# Predictions of a model fitted to DFT

- Lu2HfO4S (R-3m): ML-r2SCAN r2SCAN-calculated ε_inf 4.84
- MgV5O12 (P1): ML-HSE06 ε∞ 4.42